Estimated by a model fitted to DFT

crystal & method & remark & work of separation W$_{sep}$ [J/m²] \\
\hline
Nb$_{2}$B$_{3}$(010) (Cmcm)/Ba$_{3}$P$_{14}$(010) (P2$_{1}$/c) interface & ML-estimated r²SCAN+rVV10 & this method failed a lab check: work of separation & 2.47 \\
P42/mmc PtS(101) on F-43m GaN(110) & ML-estimated r²SCAN+rVV10 & - & 1 \\
Mo$_{2}$N(001) (I4$_{1}$/amd)/PdAs$_{2}$(100) (Pa$\bar{3}$) interface & ML-estimated r²SCAN+rVV10 & - & 2.69 \\
F-43m VFeSb(100) on Fdd2 Sr3P4(110) & ML-estimated r²SCAN+rVV10 & - & 1.81 \\
HgIn(10$\bar{1}$4) (R$\bar{3}$m)/Ba$_{2}$ZnO$_{3}$(001) (C2/c) interface & ML-estimated r²SCAN+rVV10 & this method failed a lab check: work of separation & 0.91 \\
P21/c Co2Al9(001) on Pnma BaCeO3(001) & ML-estimated r²SCAN+rVV10 & this method failed a lab check: work of separation & 1.67 \\
Fm-3m NdTe(100) on Pbcn AlTaO4(001) & ML-estimated r²SCAN+rVV10 & this method failed a lab check: work of separation & 1.08 \\
R-3 CaSnF6(01-12) on Fm-3m K2S(111) & ML-estimated r²SCAN+rVV10 & - & 0.32 \\
Fe(110) coating on TiO2-terminated cubic perovskite-type BaTiO$_{3}$(001) & ML-estimated r²SCAN+rVV10 & this method failed a lab check: a work of adhesion's change between two substrates & 2.1 \\
Cu$_{3}$Ge(100) (Pmmn)/Cr(110) (Im$\bar{3}$m) interface & ML-estimated r²SCAN+rVV10 & - & 3.32 \\
P63/mmc MnBi(10-10) on Pm-3m RbGeI3(110) & ML-estimated r²SCAN+rVV10 & this method failed a lab check: work of separation & 0.47 \\
Pmn21 WTe2(001) on P42/mnm V8N(100) & ML-estimated r²SCAN+rVV10 & - & 1.91 \\
P-4m2 HgCdTe2(112) [zincblende (110)] on Fm-3m MgS(100) & ML-estimated r²SCAN+rVV10 & - & 0.24 \\
P-6m2 WC(10-11) on P63/mmc Tc(0001) & ML-estimated r²SCAN+rVV10 & - & 4.92 \\
Pd$_{16}$S$_{7}$(110) (I$\bar{4}$3m)/Ti$_{2}$AlN(0001) (P6$_{3}$/mmc) interface & ML-estimated r²SCAN+rVV10 & - & 4.72 \\
Pr(0001) (P6$_{3}$/mmc)/NbP(103) (I4$_{1}$md) interface & ML-estimated r²SCAN+rVV10 & - & 2.88 \\